{"formula": "rhombohedral CaCe3Co3GaSb8", "sg": "R3m, No. 160", "xc": "ML-r2SCAN+rVV10", "heat of formation [eV atom⁻¹]": -0.7}
{"formula": "trigonal Fe2Ni3Pt3Ta3V", "sg": "P31m, No. 157", "xc": "ML-r2SCAN meta-GGA", "heat of formation [eV atom⁻¹]": -0.4}
{"formula": "rhombohedral Ag2MgSr", "sg": "R-3m, No. 166", "xc": "ML-revTPSS", "heat of formation [eV atom⁻¹]": -0.2}
{"formula": "orthorhombic Br2FHo", "sg": "Cmcm, No. 63", "xc": "ML-r2SCAN+rVV10", "heat of formation [eV atom⁻¹]": -3.0}